Machine-learning estimates, not calculations

According to surrogate r2SCAN+rVV10, the GdTaO4(001)/ZnO(10-10) interface has a work of separation (WoS) of 1.59 J/m^2. At the surrogate r2SCAN+rVV10 level, the PdGa(111)/Hf2N2S(0001) interface (remark: this method failed a lab check: work of separation) shows a work of separation (WoS) of 1.65 J/m^2. According to surrogate r2SCAN+rVV10, the interface between Sb(0001) and NbN(110) (remark: this method has passed no lab check, and failed one on pairs that react) has an interfacial cleavage energy of 1.35 J/m^2. At the surrogate r2SCAN+rVV10 level, the Sr3P4(100)/BeTe(100) interface shows a work of separation (WoS) of 1.32 J/m^2. At the surrogate r2SCAN+rVV10 level, the tetragonal PbTiO3(100)/BiSe2(100) interface shows a work of separation (WoS) of 0.8 J/m^2. At the surrogate r2SCAN+rVV10 level, the Mo3Te4(10-11)/Y2C(0001) interface shows a work of separation (WoS) of 2.31 J/m^2. According to surrogate r2SCAN+rVV10, the interface between Sr(111) and BaO-terminated BaZrO3(001) (remark: this method failed a lab check: a work of adhesion's change between two substrates) has an interfacial cleavage energy of 0.64 J/m^2. According to surrogate r2SCAN+rVV10, the Al(111)/MgPdF6(0001) interface (remark: this method failed a lab check: work of separation) has a work of separation (WoS) of 4.6 J/m^2. At the surrogate r2SCAN+rVV10 level, the Nb(110)/Zr3Al3C5(0001) interface shows a work of separation (WoS) of 2.99 J/m^2. According to surrogate r2SCAN+rVV10, the interface between Hf(0001) and MoSi-terminated Mo3Si(001) (remark: this method has passed no lab check, and failed one on pairs that react) has an interfacial cleavage energy of 4.2 J/m^2. According to surrogate r2SCAN+rVV10, the FePt(001)/CuInO2(11-20) interface (remark: this method failed a lab check: work of separation) has a work of separation (WoS) of 2.01 J/m^2. At the surrogate r2SCAN+rVV10 level, the Tm(0001)/Ba2ZrO4(001) interface (remark: this method failed a lab check: work of separation) shows a work of separation (WoS) of 1.46 J/m^2.